Throughout this document, values are a machine-learned model's estimates of what the named functional would produce, not calculations or measurements. Some random noise has been added.

For an interface between La and Ge (100) containing the Al interstitial (remark: an idealized interface), ML-predicted r2SCAN gives the best-site segregation energy as -3.68 eV.
Estimated dopant segregation energy (positive if the dopant prefers the semiconductor interior to every interface site) for one Cl atom in an interstitial position at the Si (110) face beneath a layer of PtGe2 (remark: an idealized interface) (ML-predicted r2SCAN): -4.0 eV.
For the segregation energy (best interface site versus semiconductor bulk, negative values favour pile-up) for Al at a site normally held by Si at the interface between Sc3Si5 and Si (100) (remark: an idealized interface), the ML-predicted r2SCAN value is about -1.3 eV.
The predicted segregation energy (negative when the best interface site is more stable than a site inside the semiconductor) for substitutional P on the Si site in the interfacial region of amorphous Y2O3/SiGe (100) (remark: an idealized interface; a learned potential made the glass), using ML-predicted r2SCAN, is -1.5 eV.
In ML-predicted r2SCAN, the segregation energy (best interface site versus semiconductor bulk, negative values favour pile-up) associated with B on the Si sublattice at the interface of Si (110) with an overlayer of VN (remark: an idealized interface) is -0.7 eV.
For the Yb3Si5 (AlB2 type with ordered vacancies)/Ge (100) interface with In on a host lattice site (remark: an idealized interface), we find the ML-predicted r2SCAN segregation energy (dopant energy at the best interface site minus that inside the semiconductor) to be -0.94 eV.
ML-predicted r2SCAN | an extra H atom between lattice sites placed at the HfN (rock salt)-on-Si (110) interface (remark: an idealized interface) | segregation energy (negative when the best interface site is more stable than a site inside the semiconductor) | -1.04 eV
The value we adopt for the ML-predicted r2SCAN segregation energy (best interface site versus semiconductor bulk, negative values favour pile-up) of the Ta_i defect at the plane of contact between Ga and SiGe (110) (remark: an idealized interface) is -3.0 eV.
Turning to one Zn atom in place of a host Si atom at the Si (110) face beneath a layer of Sc3RuC4 (remark: an idealized interface), the ML-predicted r2SCAN energy of segregation (dopant at the optimal interface site minus dopant in the semiconductor) amounts to about -1.5 eV.
ML-predicted r2SCAN | a single Zn atom replacing Si at the interface of amorphous ZrN0.19O1.71 on SiGe3 (001) (remark: an idealized interface; a learned potential made the glass) | minimum segregation energy (interface minus semiconductor interior, at the most favourable site) | -0.9 eV
When the amorphous Al0.8Y0.2O1.5/Ge (100) interface with interstitial Cl (remark: an idealized interface; a learned potential made the glass) is treated with ML-predicted r2SCAN, the segregation energy (negative when the best interface site is more stable than a site inside the semiconductor) is about -3.9 eV.
In the ML-predicted r2SCAN description of an extra Mo atom between lattice sites at the Si (100) face beneath a layer of Sc (remark: an idealized interface), the interface segregation energy is -2.0 eV.
Our ML-predicted r2SCAN estimate of the best-site segregation energy for B occupying one Si site at the plane of contact between Rh and Si (100) (remark: an idealized interface) is -0.9 eV.
Density functional theory with ML-predicted r2SCAN puts the dopant segregation energy for TaGe2 on Ge (110) with S at an interstitial site at the interface (remark: an idealized interface) at about -2.10 eV.
